Surrogate-model predictions

* alpha-quartz SiO2 (P3221), Li_Si-K_i pair: estimated HSE06 (remark: shallow levels aren't counted) E(+1/0) − E_VBM 1.19 eV
* ferroelectric orthorhombic HfO2, nearest-neighbour pair of P at a site normally held by O and an extra Cr atom between lattice sites: ML-predicted HSE06 (remark: shallow levels aren't counted) ε(+3/+2) referenced to the valence band edge 2.25 eV
* wurtzite AlN, La_Al substitutional defect next to substitutional C on the N site: estimated HSE06 (remark: shallow levels aren't counted) transition level above valence band (+4/+3) 0.42 eV
* α-Al2O3 (R-3c), one Mg atom in place of a host Al atom and P occupying one O site on neighbouring sites: ML-predicted HSE06 (remark: shallow levels aren't counted) thermodynamic +3/+2 level above the valence band 1.44 eV